amorphous Sc0.7Mg0.3O1.35 on SiGe3 | ML-r²SCAN with hybrid band edges (remark: a learned potential made the glass; this method failed a lab check) | electron tunneling barrier: 2.46 eV
a-GeSiO$_{4}$ gate dielectric on GaN | ML-r²SCAN with hybrid band edges (remark: a learned potential made the glass; this method failed a lab check) | electron tunneling barrier: 2.13 eV
amorphous Sc2O3 on Ga2AsP | ML-r²SCAN with hybrid band edges (remark: a learned potential made the glass; this method failed a lab check) | electron tunneling barrier: 1.51 eV
a-Nb$_{0.8}$Zr$_{0.2}$O$_{2.4}$ gate dielectric on SiGe | ML-r²SCAN with hybrid band edges (remark: a learned potential made the glass; this method failed a lab check) | electron tunneling barrier: 0.56 eV
amorphous Zr0.9Al0.1O1.95 on Si | ML-r²SCAN with hybrid band edges (remark: a learned potential made the glass; this method failed a lab check) | electron tunneling barrier: 1.16 eV
a-NbO$_{1.82}$N$_{0.45}$ gate dielectric on 1L WSe$_{2}$ | ML-r²SCAN with hybrid band edges (remark: a learned potential made the glass; this method failed a lab check) | electron tunneling barrier: -0.64 eV
a-Sc$_{0.8}$Ta$_{0.2}$O$_{1.7}$ gate dielectric on 4H-SiC | ML-r²SCAN with hybrid band edges (remark: a learned potential made the glass; this method failed a lab check) | electron tunneling barrier: 0.50 eV
amorphous InLuO3 on GaN | ML-r²SCAN with hybrid band edges (remark: a learned potential made the glass; this method failed a lab check) | electron tunneling barrier: -0.63 eV
a-Y$_{0.6}$Er$_{0.4}$O$_{1.09}$N$_{0.27}$ gate dielectric on InAs | ML-r²SCAN with hybrid band edges (remark: a learned potential made the glass; this method failed a lab check; 4f levels left out) | electron tunneling barrier: 2.66 eV
a-Hf$_{0.8}$La$_{0.2}$O$_{1.16}$N$_{0.5}$ gate dielectric on InGaAs$_{2}$ | ML-r²SCAN with hybrid band edges (remark: a learned potential made the glass; this method failed a lab check) | electron tunneling barrier: 2.26 eV
a-Pr$_{0.8}$Zr$_{0.2}$O$_{1.6}$ gate dielectric on 1L MoTe$_{2}$ | ML-r²SCAN with hybrid band edges (remark: a learned potential made the glass; this method failed a lab check; 4f levels left out) | electron tunneling barrier: 2.96 eV
a-Hf$_{0.9}$Mg$_{0.1}$Te$_{1.16}$N$_{0.5}$ gate dielectric on InGaP$_{2}$ | ML-r²SCAN with hybrid band edges (remark: a learned potential made the glass; this method failed a lab check) | electron tunneling barrier: 1.03 eV
a-Si$_{0.7}$Sc$_{0.3}$O$_{1.59}$N$_{0.18}$ gate dielectric on 4H-SiC | ML-r²SCAN with hybrid band edges (remark: a learned potential made the glass; this method failed a lab check) | electron tunneling barrier: 2.17 eV
a-Pr$_{2}$Zr$_{2}$O$_{7}$ gate dielectric on GaN | ML-r²SCAN with hybrid band edges (remark: a learned potential made the glass; this method failed a lab check; 4f levels left out) | electron tunneling barrier: 1.57 eV
a-Tm$_{2}$Zn$_{2}$O$_{5}$ gate dielectric on Si | ML-r²SCAN with hybrid band edges (remark: a learned potential made the glass; this method failed a lab check; 4f levels left out) | electron tunneling barrier: 0.49 eV
a-Sr$_{0.9}$Hf$_{0.1}$O$_{1.1}$ gate dielectric on 1L MoS$_{2}$ | ML-r²SCAN with hybrid band edges (remark: a learned potential made the glass; this method failed a lab check) | electron tunneling barrier: 3.08 eV
a-AlO$_{1.09}$N$_{0.27}$ gate dielectric on Si | ML-r²SCAN with hybrid band edges (remark: a learned potential made the glass; this method failed a lab check) | electron tunneling barrier: 1.29 eV
a-Si$_{0.5}$Mg$_{0.5}$O$_{0.91}$N$_{0.39}$ gate dielectric on GaN | ML-r²SCAN with hybrid band edges (remark: a learned potential made the glass; this method failed a lab check) | electron tunneling barrier: 2.34 eV
amorphous P0.8Nb0.2O2.5 on GaN | ML-r²SCAN with hybrid band edges (remark: a learned potential made the glass; this method failed a lab check) | electron tunneling barrier: 2.71 eV
amorphous La0.6Y0.4O0.91N0.39 on 4H-SiC | ML-r²SCAN with hybrid band edges (remark: a learned potential made the glass; this method failed a lab check) | electron tunneling barrier: -0.40 eV
a-Nb$_{0.6}$Ge$_{0.4}$O$_{2.3}$ gate dielectric on GaN | ML-r²SCAN with hybrid band edges (remark: a learned potential made the glass; this method failed a lab check) | electron tunneling barrier: 1.10 eV
a-B$_{2}$Hf$_{2}$O$_{7}$ gate dielectric on 1L MoS$_{2}$ | ML-r²SCAN with hybrid band edges (remark: a learned potential made the glass; this method failed a lab check) | electron tunneling barrier: 2.53 eV
a-Si$_{0.6}$Ge$_{0.4}$O$_{1.54}$N$_{0.17}$ gate dielectric on 4H-SiC | ML-r²SCAN with hybrid band edges (remark: a learned potential made the glass; this method failed a lab check) | electron tunneling barrier: 1.48 eV
amorphous Mg0.7Ta0.3O1.45 on monolayer MoS2 | ML-r²SCAN with hybrid band edges (remark: a learned potential made the glass; this method failed a lab check) | electron tunneling barrier: 2.78 eV